Estimated by a model fitted to DFT

{"compound": "diamond cubic Si", "system": "extra Cr atom between lattice sites immediately neighbouring Pt at a site normally held by Si", "method": "estimated HSE06", "binding energy, neutral complex from neutral partners [eV]": 1.62}
{"compound": "α-Al2O3", "system": "one K atom in an interstitial position in the first coordination shell of the V_O defect", "method": "ML-predicted HSE06", "fixed-charge binding energy for v_O(-1) + K_i(+1) → v_O–K_i(0) [eV]": 2.32}
{"compound": "Hf0.5Zr0.5O2 in hafnia's polar orthorhombic form, with Hf and Zr in alternate (001) planes", "system": "nearest-neighbour configuration of Li occupying one Hf site and an interstitial F atom", "method": "estimated HSE06", "binding energy evaluated at the host's own trapped hole's level [eV]": 1.15}
{"compound": "Si2N2O", "space_group": "Cmc21", "system": "vacancy on the Si sublattice and Y occupying one Si site side by side", "method": "estimated HSE06", "binding energy (positive if they attract) (Y_Si(-1) + v_Si(-2) → Y_Si–v_Si(-3)) [eV]": 0.31}
{"compound": "4H-SiC", "system": "B replacing a C atom next to Sn in place of one Si atom", "method": "surrogate HSE06", "binding energy with pair and constituents neutral [eV]": 0.44}
{"compound": "bixbyite In2O3", "space_group": "Ia-3", "system": "nearest-neighbour configuration of Se substituting for O and one Mo atom in place of a host In atom", "method": "estimated HSE06", "pair binding energy (Mo_In(+1) + Se_O(0) → Mo_In–Se_O(+1)) [eV]": 0.36}
{"compound": "rutile (TiO2)", "system": "Lu on Ti's site next to Sc on Ti's site", "method": "ML-estimated HSE06", "association energy for Lu_Ti(+1) + Sc_Ti(0) → Lu_Ti–Sc_Ti(+1) [eV]": 0.49}
{"compound": "cubic diamond (C)", "system": "interstitial Be next to interstitial Mn", "method": "ML-estimated HSE06", "binding energy (positive if they attract) (Be_i(0) + Mn_i(0) → Be_i–Mn_i(0)) [eV]": 1.96}